Estimates, from a fitted model

Columns: ML-estimated elastic constant C12 [GPa]; ML-estimated atomic volume [Å³/atom]; ML-estimated thermal conductivity [W/(m K)]; ML-estimated Debye characteristic temperature [K]
PtBr$_{2}$ (platinum bromide): 20.3 27.1 3.78 120
Hg$_{3}$N (mercury nitride): 40.5 21.4 7.1 100
Mn$_{2.43}$Fe$_{0.4465}$Sc$_{0.0235}$Ca$_{0.12}$Al$_{1.98}$Si$_{3}$O$_{12}$ (space group Ia$\bar{3}$d): 110 9.83 4.51 730
intermetallic Cu$_{3}$Rh: 165 12.30 62 330
ordered K$_{0.25}$Rb$_{0.75}$F: 13.9 21.7 1.57 250
CsYbF$_{4}$ (cesium ytterbium fluoride): 17.3 18.19 1.73 240
TlDySe2: 22.6 28.5 1.07 180
Al$_{2}$Fe$_{3}$Si$_{3}$S$_{12}$: 39.2 19.11 1.97 360
LuSe0.808S0.202O0.015: 27.0 21.3 12.1 220
Si3Se7: 8.7 28.3 3.41 160
KCl$_{0.53}$Br$_{0.47}$ (space group Fm$\bar{3}$m): 7.2 33.3 3.40 200
intermetallic CePt$_{3}$: 136 17.79 5.1 230
intermetallic Co$_{2}$IrSn (space group Fm$\bar{3}$m): 167 13.72 32.4 300
LuNi$_{2}$B$_{2}$Ta: 121 12.18 19.3 400
LuNi$_{2}$B$_{2}$N (space group I4/mmm): 161 10.33 22.3 390
Fe0.23Ni0.77: 151 11.14 126 460
PrNdN$_{2}$ (praseodymium neodymium nitride): 87 17.09 3.04 380
K1.9Cs0.1Se: 11.5 37.9 2.01 190
intermetallic Ga$_{0.8}$Co$_{6.32}$Zr$_{0.264}$Ti$_{0.616}$: 138 12.09 15.9 400
Pd0.9Au0.1: 145 14.97 66 260
intermetallic Ta$_{0.99}$Re$_{0.01}$: 160 18.06 51 260
intermetallic YbTi$_{3}$ (space group Pm$\bar{3}$m): 50 20.4 8.0 280
intermetallic Ga$_{0.75}$Zn$_{0.25}$: 34.5 18.61 55 290
SiGeO$_{3}$: 41.3 14.06 8.5 400
Ho2Ti1.9Zr0.1O7: 123 11.76 1.83 520
ordered Cs$_{0.5}$K$_{0.5}$Cl: 7.9 34.9 1.38 180
K$_{2}$BaV$_{2}$O$_{7}$ (potassium barium vanadium oxide): 30.2 16.72 1.54 290
Cu1.62Ni0.38O: 104 12.22 4.13 220
Mn$_{3}$P$_{7}$ (manganese phosphide): 46.4 13.47 13.6 720
intermetallic VFeNi$_{4}$: 155 11.34 33.1 460
CrFe$_{2}$B$_{2}$C: 149 8.51 19.1 740
intermetallic Li$_{1.4}$In$_{0.6}$: 19.2 18.75 34.7 280